Predictions of a model fitted to DFT for possibly hypothetical materials (not first-principles results).

| crystal | space group | case | theory | remark | ionisation energy [eV] |
|---|---|---|---|---|---|
| RbNaCoMnSe3 | C2/c, #15 | (0 0 1) face, from the bulk band edges | ML-HSE06 | - | 4.2 |
| LiBaP | P63/mmc, #194 | (10-10) face, from the bulk band edges | ML-r²SCAN+rVV10 | - | 3.0 |
| CdAu2SnS4 | P-42c, #112 | (0 0 1) face, from the bulk band edges | ML-HSE06 | - | 6.3 |
| Ra2V2O7 | C2/m, #12 | (0 1 0) face, from the bulk band edges | ML-r²SCAN | - | 5.1 |
| Sr2ZnSb2 | I4/mmm, #139 | (1 1 0) face, from the bulk band edges | ML-HSE06 | - | 3.6 |
| ZnMn4O5 | C2/m, #12 | (1 0 1) face, from the bulk band edges | ML-HSE06 | - | 4.7 |
| BaZnS2 | P21/c, #14 | (1 0 0) face, from the bulk band edges | ML-r²SCAN+rVV10 | - | 5.4 |
| RbLiAlF5 | C2/c | (102) surface, from the bulk band edges | ML-HSE06 | - | 9.8 |
| Tb2SnS5 | Pbam, #55 | (1 1 0) face, from the bulk band edges | ML-r²SCAN | 4f levels left out | 5.7 |
| BaNb2O6 | Pmma, #51 | (0 0 1) face, from the bulk band edges | ML-r²SCAN | - | 6.6 |
| CrV2O2F4 | Pmn21, #31 | (1 2 0) face, from the bulk band edges | ML-HSE06 | - | 5.7 |
| Sn3VMo3SbO16 | P21/m, #11 | (1 0 -1) face, from the bulk band edges | ML-HSE06 | - | 6.8 |
| KYHgSe3 | Cmcm, #63 | (0 2 1) face, from the bulk band edges | ML-HSE06 | - | 5.5 |
| Sr4Al6O12S | I-43m | (111) surface, from the bulk band edges | ML-HSE06 | - | 5.8 |
| SrMnGe | P4/nmm, #129 | (0 0 1) face, from the bulk band edges | ML-r²SCAN | - | 2.0 |
| Y6TiI10 | P-1, #2 | (0 0 1) face, from the bulk band edges | ML-HSE06 | - | 3.9 |
| KPaO2Se | P4mm, #99 | (1 1 1) face, from the bulk band edges | ML-r²SCAN | - | 5.1 |
| BaGe(VO4)2 | C2/m, #12 | (1 0 0) face, from the bulk band edges | ML-HSE06 | - | 9.9 |
| Cs3Y2Br9 | P-3m1, #164 | (0001) face, from the bulk band edges | ML-HSE06 | - | 7.2 |
| LiBSe2 | C2/c, #15 | (1 1 -1) face, from the bulk band edges | ML-HSE06 | - | 5.7 |
| PbO | P1 | (-321) surface, from the bulk band edges | ML-r²SCAN | - | 4.9 |
| RbGdS2 | R-3m, #166 | (10-11) face, from the bulk band edges | ML-r²SCAN+rVV10 | - | 4.5 |
| CoPtF6 | R-3, #148 | (0001) face, from the bulk band edges | ML-r²SCAN+U | - | 9.4 |
| Zn3(HPO4)(TeO3)2·H2O | P-1, #2 | (0 0 1) face, from the bulk band edges | ML-HSE06 | - | 7.5 |